Calculated results with some random noise added

[approximate HSE06] bixbyite In2O3, Mg_In-N_O pair: binding energy of the pair in charge state +1 = 1.59 eV
[approximate HSE06] SiGe, ordered as zinc blende (the real alloy is random), Sn occupying one Ge site and H at an interstitial site on neighbouring sites (remark: Sn_Ge–H_i(+1) can rearrange into a lower defect; Sn_Ge(0) can rearrange into a lower defect): binding energy (positive if they attract) (Sn_Ge(0) + H_i(+1) → Sn_Ge–H_i(+1)) = -0.02 eV
[approximate DFT-HSE06] 4H-SiC in P63mc, Sc on Si's site next to vanadium (V, which isn't a vacancy) on Si's site: complex binding energy (> 0 is attractive) for neutral pair from neutral constituents = 1.69 eV
[approximate HSE06] diamond, nearest-neighbor pair of S at a C site and Be substituting for C: charge-neutral pair binding energy = 9.1 eV
[approximate HSE06] monoclinic ZrO2, N on O's site next to a vacancy of O (remark: the host may rearrange around N_O–v_O(+7); N_O–v_O(+7) may not be converged): binding energy (Fermi level at the host's own trapped hole's level) = -0.89 eV
[approximate r2SCAN] InP in F-43m, diffusing W interstitials in charge state +1, zinc-blende, unpaired electrons: 1 (remark: The search reached its limit of time before it had tried every likely hop, so a lower path is likelier than usual; If the spin changes on the way, to 3 unpaired electrons, the barrier in r2SCAN could be as low as 0.95 eV; If the spin changes on the way, to 3 unpaired electrons, the barrier in HSE06 could be as low as 0.78 eV): hopping barrier for long-range diffusion (in all three dimensions) = 1.68 eV
[approximate HSE06] wurtzite AlN, Mg replacing an Al atom paired with O in place of one N atom: complex binding energy, Mg_Al(-1) + O_N(+1) → Mg_Al–O_N(0) = 1.32 eV
[approximate HSE06] wurtzite GaN in P63mc, one S atom in place of a host N atom and the C-on-N substitution on neighbouring sites: defect-pair binding energy for C_N(0) + S_N(+1) → C_N–S_N(+1) = 0.19 eV
[approximate HSE06] baddeleyite-type HfO2, Al_Hf-S_O complex (remark: Al_Hf–S_O(+7) has rearranged away from the named sites; the host may rearrange around Al_Hf–S_O(+7); Al_Hf–S_O(+7) may not be converged; the host may rearrange around Al_Hf–S_O(+5); Al_Hf–S_O(+5) may not be converged; a level of Al_Hf–S_O may be missing): +7/+5 level relative to the VBM = 1.06 eV
[approximate HSE06] orthorhombic Si2N2O, O vacancy: transition level above valence band (0/-1) = 5.36 eV
[approximate HSE06] θ-Al2O3, F substituting for O paired with Hf on the Al site: fixed-charge binding energy for F_O(+1) + Hf_Al(+1) → F_O–Hf_Al(+2) = -0.61 eV
[approximate HSE06] β-Si3N4, nearest-neighbour configuration of a single C atom replacing N and substitutional Al on the Si site: ε(+1/0) measured down from the conduction band edge = 5.79 eV
[approximate HSE06] diamond cubic Si, nearest-neighbor pair of a Zn atom occupying a Si site and Sn replacing a Si atom: reaction energy gain for Sn_Si(0) + Zn_Si(-1) → Sn_Si–Zn_Si(-1) = 0.27 eV
[approximate r2SCAN] Sc2O3, substitutional Fe on the Sc sublattice diffusing with a Sc vacancy, q = -3, bixbyite, unpaired electrons: 5: migration barrier (in all three dimensions) = 2.66 eV
[approximate HSE06] zinc-blende GaAs in F-43m, V_Ga vacancy beside In at a Ga site (remark: In_Ga–v_Ga can rearrange into a lower defect; v_Ga can rearrange into a lower defect): binding energy (positive if they attract) (Fermi level at the valence band's top) = 0.05 eV
[approximate HSE06] hexagonal La2O3, Si_La-V_La pair (remark: the host may rearrange around Si_La–v_La(0); Si_La–v_La can rearrange into a lower defect; the host may rearrange around v_La(0)): binding energy, neutral complex from neutral partners = 4.24 eV
[approximate HSE06] HfZrO4 in Pc, nearest-neighbor pair of substitutional tantalum on the hafnium sublattice and a Sr_Hf substitution, an ordered alloy: binding energy of the neutral pair = 3.7 eV
[approximate HSE06] cubic Y2O3 in Ia-3, Ge replacing an Y atom paired with a vacancy on the O site: energy of the +3/+1 transition above the valence band top = 2.84 eV
[approximate r2SCAN] ZnS in F-43m, Na on Zn moving with a neighbouring V_Zn [-3], zinc-blende (remark: The guest and the vacancy have formal charges of one sign, so they may repel, and be kept together only by the definition; In r2SCAN a form with the empty site further from the guest, or the host further rearranged, lies up to 0.3 eV below the lowest compact form; The r2SCAN search in 216 sites also met a path whose top is at only about 0.9 eV): migration enthalpy (in all three dimensions) = 1.51 eV
[approximate HSE06] Ga2O3, Cl_O bound to a nearest-neighbour O vacancy in charge state +1, β-phase: diffusion barrier (along [0 1 0]) = 3.75 eV
[approximate HSE06] CaF2 in Fm-3m, migration of interstitial B, fluorite-type, charge +3 (remark: 1 of the search's elastic bands or relaxations gave no result, which could hide a lower path): activation energy for migration (in all three dimensions) = 0.81 eV
[approximate HSE06] α-quartz SiO2 in P3221, single C atom replacing O next to Al on the Si sublattice (remark: Al_Si–C_O(-1) is lower with its parts further apart; Al_Si–C_O(-3) has rearranged away from the named sites; Al_Si–C_O(-3) may not be converged): transition level below conduction band (-1/-3) = 1.64 eV
[approximate r2SCAN] bulk hexagonal BN, Sb_i in the +1 charge state, unpaired electrons: 2: migration barrier (within the (0 0 1) plane) = 0.05 eV